Approximate values from a learned model for known or invented materials:

Calculations on NaSr4Be2Zr2B6O18F3 (P42nm) with ML-DFT-PBEsol yield an estimated smallest direct gap of 4.05 eV. With ML-DFT (r2SCAN), we obtain for MgZnS2 (P-4m2) an estimated smallest direct gap of 3.23 eV.